Within ML-r²SCAN+rVV10, the cubic ZrO₂ (111)/cubic LaRu₂ (111) interface (remark: this method failed a lab check) is found to have a work of separation per unit area of 1.46 J m-2.
the cubic MgSe (100)/fcc Cu (100) interface, fit 4 was studied in ML-r²SCAN+rVV10 (remark: this method failed a lab check), where its work of separation per unit area equals 1.23 J m-2.
Within ML-r²SCAN+rVV10, the orthorhombic SrZrO₃ (010)/rhombohedral SnSb₂Te₄ (0001) interface, fit 2 (remark: this method failed a lab check) is found to have a work of separation per unit area of 0.41 J m-2.
P63/mmc MoTe2(0001) on P4/nmm BaHI(001), fit 2 was studied in ML-r²SCAN+rVV10 (remark: this method failed a lab check), where its work of separation per unit area equals 0.21 J m-2.
Within ML-r²SCAN+rVV10, the hexagonal Sc₅Si₃ (0001)/hexagonal MnTe (101̄0) interface (remark: this method failed a lab check) is found to have a work of separation per unit area of 1.55 J m-2.
Within ML-r²SCAN+rVV10, Pm-3m SrHg(100) on Ibam Ba2ZnBi2(110) (remark: this method failed a lab check) is found to have a work of separation per unit area of 0.87 J m-2.
Within ML-r²SCAN+rVV10, P21/c ZrO2(11-1) on R-3m RbLaO2(10-14) (remark: this method failed a lab check) is found to have a work of separation per unit area of 1.04 J m-2.
the body-centered tetragonal In (110)/trigonal SrSb₂O₆ (112̄0) interface, fit 2 was studied in ML-r²SCAN+rVV10 (remark: this method failed a lab check), where its work of separation per unit area equals 1.45 J m-2.
Within ML-r²SCAN+rVV10, Cmce P(010) on I4/mmm Bi2O2Se(103) (remark: this method failed a lab check) is found to have a work of separation per unit area of 0.43 J m-2.
the orthorhombic YCuS₂ (100)/chalcopyrite AgInTe₂ (001) interface was studied in ML-r²SCAN+rVV10 (remark: this method failed a lab check), where its work of separation per unit area equals 0.42 J m-2.
the monoclinic Bi₂O₃ (010)/cubic GaAs (100) interface, fit 2 was studied in ML-r²SCAN+rVV10 (remark: this method failed a lab check), where its work of separation per unit area equals 0.78 J m-2.
the NaCl-type LaBi (100)/FeSiAs₂ (101) [I4̄2d] interface was studied in ML-r²SCAN+rVV10 (remark: this method failed a lab check), where its work of separation per unit area equals 1.19 J m-2.
Pmmn CuTe(001) on I4/mmm La2O2Te(101) was studied in ML-r²SCAN+rVV10 (remark: this method failed a lab check), where its work of separation per unit area equals 0.45 J m-2.
Within ML-r²SCAN+rVV10, the fluorite-type NiSi₂ (110)/tetragonal ZrO₂ (001) interface, fit 2 (remark: this method failed a lab check) is found to have a work of separation per unit area of 0.99 J m-2.
Within ML-r²SCAN+rVV10, Pm-3m ScRh3(111) on R-3m Bi2Te3(0001) (remark: this method failed a lab check) is found to have a work of separation per unit area of 1.82 J m-2.
the monoclinic SrNb₂O₆ (101)/cubic Li₂Se (110) interface was studied in ML-r²SCAN+rVV10 (remark: this method failed a lab check), where its work of separation per unit area equals 0.77 J m-2.
Within ML-r²SCAN+rVV10, the cubic CdTe (110)/cubic TiPtGe (110) interface, fit 2 (remark: this method failed a lab check) is found to have a work of separation per unit area of 1.65 J m-2.
the cubic ScAl₃ (110)/cubic RbHgF₃ (110) interface was studied in ML-r²SCAN+rVV10 (remark: this method failed a lab check), where its work of separation per unit area equals 3.24 J m-2.
the tetragonal PtS (112)/cubic CaF₂ (111) interface, fit 2 was studied in ML-r²SCAN+rVV10 (remark: this method failed a lab check), where its work of separation per unit area equals 0.57 J m-2.
Within ML-r²SCAN+rVV10, the tetragonal MnIr (110)/orthorhombic CaB₂O₄ (101) interface (remark: this method failed a lab check) is found to have a work of separation per unit area of 0.99 J m-2.
Within ML-r²SCAN+rVV10, Pm-3m YB6(111) on F-43m InP(111)A, fit 4 (remark: this method failed a lab check) is found to have a work of separation per unit area of 1.09 J m-2.
Within ML-r²SCAN+rVV10, the cubic BaZrO₃ (100)/monoclinic ZrO₂ (110) interface (remark: this method failed a lab check) is found to have a work of separation per unit area of 2.06 J m-2.
the tetragonal PbClF (001)/tetragonal CuGaSe₂ (110) interface was studied in ML-r²SCAN+rVV10 (remark: this method failed a lab check), where its work of separation per unit area equals 0.28 J m-2.
Within ML-r²SCAN+rVV10, the trigonal Sb₂Te (0001)/monoclinic AlGa₃N₄ (010) [wurtzite (11-20)] interface (remark: this method failed a lab check) is found to have a work of separation per unit area of 0.52 J m-2.